1. hexagonal La2Mg4NiPd (20-21) (space group P6mm, No. 183): ML-r²SCAN surface energy 0.96 J/m2
2. C7H6BNO3 (space group P21/c): ML-r2SCAN+rVV10 formation energy -0.49 eV/atom
3. monoclinic Ca2NiFe2GeO8 (110) (space group P2_1/m, No. 11): ML-r2SCAN+U ionization potential 4.90 eV
4. omega-Hf, Ru at infinite dilution: ML-r²SCAN heat of solution from its element 0.36 eV